Compound, Method, W_ad (unrelaxed) [J m-2]
NiSi2(110)/Bi2Se3 monolayer junction, ML-r2SCAN+rVV10, 0.42
monolayer SnO on Rh(100), ML-r2SCAN+rVV10, 2.68
Ti(10-10)/GeSe monolayer junction, ML-r2SCAN+rVV10, 5.15
Mo(100)/GaSe monolayer junction, ML-r2SCAN+rVV10, 4.06
Cu3Au(111)/PtS2 monolayer junction, ML-r2SCAN+rVV10, 1.12
monolayer GaS on Mo(111), ML-r2SCAN+rVV10, 2.59
Cd(0001)/WS2 monolayer junction, ML-r2SCAN+rVV10, 0.44
CuZn(110)/PdSe2 monolayer junction, ML-r2SCAN+rVV10, 1.86
IrO2(110)/GeS monolayer junction, ML-r2SCAN+rVV10, 2.77
monolayer TiS3 on NiSi2(111), ML-r2SCAN+rVV10, 0.62
monolayer GaTe on HfTe2, ML-r2SCAN+rVV10, 0.23
VTe2/WS2 monolayer junction, ML-r2SCAN+rVV10, 0.29
VSe2/ZrSe2 monolayer junction, ML-r2SCAN+rVV10, 0.27
Mo(110)/WSe2 monolayer junction, ML-r2SCAN+rVV10, 1.32
Fe(110)/PdS2 monolayer junction, ML-r2SCAN+rVV10, 3.27
monolayer GaTe on graphite, ML-r2SCAN+rVV10, 0.26
As(0001)/SnSe monolayer junction, ML-r2SCAN+rVV10, 0.37
monolayer arsenene on Ir(100), ML-r2SCAN+rVV10, 2.55
Pd(111)/PdSe2 monolayer junction, ML-r2SCAN+rVV10, 1.81
monolayer PtS2 on Ir(111), ML-r2SCAN+rVV10, 1.78
ZrN(100)/MoS2 monolayer junction, ML-r2SCAN+rVV10, 1.27
Ta2Se/InSe monolayer junction, ML-r2SCAN+rVV10, 0.30
TiC(100)/Sb2Te3 monolayer junction, ML-r2SCAN+rVV10, 0.48
Ru(11-20)/WSi2N4 monolayer junction, ML-r2SCAN+rVV10, 0.87